Machine-learning estimates, not calculations

formula, space group, case, theory, result
Si, -, "Sn_i, q = +1, diamond-cubic", estimated r2SCAN, migration energy 1.03 eV
TiC, Fm-3m, "Zn(Ti) diffusing via V(Ti), rock-salt", ML-estimated r2SCAN, migration energy 4.91 eV
GaP, -, "C interstitial, q = -2, zinc-blende", ML-r2SCAN, migration barrier 1.13 eV
tetragonal ZrO2, -, "C interstitial, q = +2", ML-r2SCAN, hopping barrier for long-range diffusion 1.2 eV
Cu2O, -, "interstitial Ru, q = +2, cuprite", ML-estimated r2SCAN, rate-limiting migration barrier 1.09 eV
SiC, P63mc, "Ru hopping via vacancies, 4H, on Si's site, paired with a vacancy of Si, charge -2", estimated r2SCAN, diffusion barrier 3.61 eV
zinc-blende AlAs, -, "Ru in interstitial configuration, q = +2", ML-r2SCAN, migration barrier 1.46 eV
"zircon, ZrSiO4", -, vacancy-assisted Cl on O sites (with V_O) in the +3 charge state, ML-predicted HSE06, long-range migration barrier 2.75 eV
diamond, -, "vacancy-mediated O_C (V_C partner), q = +2", surrogate r2SCAN, long-range migration barrier 6.72 eV
Y2O3, Ia-3, "I migration by the interstitial mechanism, bixbyite, charge -1", ML-estimated HSE06, energy barrier for diffusion (excluding formation) 1.47 eV
bulk 2H-WS2, -, Ge(i) in charge state 0, surrogate HSE06, long-range migration barrier 0.95 eV
LaAlO3, -, "Y(i) [+3], rhombohedral", ML-r2SCAN, rate-limiting migration barrier 2.01 eV